Calculated results with some random noise added

Q: What does approximate HSE06 hybrid DFT give for W on In's site next to interstitial H in InGaZnO4 (P2/m) (an ordered alloy) (remark: W_In–H_i(+4) may not be converged)?
A: The E_CBM - E(+4/+3) is 1.76 eV.

Task: estimate the approximate HSE06 hybrid DFT result for the point defect Mg_C in diamond (C).
Answer: E_CBM - E(+1/0) 3.64 eV

Task: estimate the approximate HSE06 hybrid DFT result for C_i-Zn_Si in Si (remark: Zn_Si–C_i(+1) can rearrange into a lower defect; Zn_Si–C_i(+1) has rearranged away from the named sites; the host may rearrange around Zn_Si–C_i(+1); Zn_Si–C_i(0) can rearrange into a lower defect; Zn_Si–C_i(0) has rearranged away from the named sites; the host may rearrange around Zn_Si–C_i(0); Zn_Si–C_i can rearrange into a lower defect).
Answer: E_CBM - E(+1/0) 1.01 eV

Q: What does approximate HSE06 hybrid DFT give for Cl on O's site in cubic Y2O3 (Ia-3)?
A: The E_CBM - E(0/-1) is 0.39 eV.

Task: estimate the approximate HSE06 hybrid DFT result for O_i-Ga_Si in 4H-SiC.
Answer: E_CBM - E(0/-1) 1.71 eV

Q: What does approximate HSE06 hybrid DFT give for V_Al-C_Al in α-Al2O3?
A: The E_CBM - E(+1/0) is 6.86 eV.

Task: estimate the approximate HSE06 hybrid DFT result for Mg vacancy in MgO (Fm-3m).
Answer: E_CBM - E(0/-1) 5.87 eV

Q: What does approximate HSE06 hybrid DFT give for Zr_Al-Ti_Al in AlN?
A: The E_CBM - E(-1/-2) is 0.35 eV.

Task: estimate the approximate HSE06 hybrid DFT result for V_W-Nb_W in 2H-WS2.
Answer: E_CBM - E(-1/-2) 0.41 eV